Values estimated by a neural network for possibly hypothetical materials (not calculations)

ML-r²SCAN and r²SCAN+rVV10 run on Bi₁₀Mg₅Se₁₂S₈ in P4₂/mmc finished: normal-incidence reflectivity from ε∞ = 0.31
ML-r2SCAN run on Sc-Ni-Mg compound ScNiMg in Cmcm finished: volumetric mass density = 4.0 g/cm^3
ML-r2SCAN run on Au2Al2TeSe3 in C2 finished: max. polar LO freq. = 392 cm^-1
ML-PBEsol run on Ca3AlGaIr3Pd3 in Im-3m finished: V/N = 17 Å³ per atom
ML-r2SCAN run on ordered BiTe₃.₅Se₀.₅ in P1 finished: Young's modulus (Y) = 27 GPa
ML-r²SCAN and HSE06 run on Cu₂VO₇P in Cm finished: largest squared electromechanical coupling coefficient for thickness vibration = 5.8 %
ML-HSE06 run on silver scandium selenide AgScSe₂ in P-3m1 finished: volumetric mass density = 5.9 g/cm^3
ML-r²SCAN+rVV10 run on sodium(100)/nickel monosilicide (001), fit 3 finished: V_CPD = -2.0 eV